{"compound": "Zn2Co3O8", "space_group": "P63mc", "method": "ML-r2SCAN+U+rVV10", "remark": "without LO-TO splitting", "highest Γ-point phonon frequency [1/cm]": 728}
{"compound": "Th2SnGe3S11", "space_group": "P-1", "method": "ML-DFT (r2SCAN)", "remark": "without LO-TO splitting", "highest Γ-point phonon frequency [1/cm]": 427}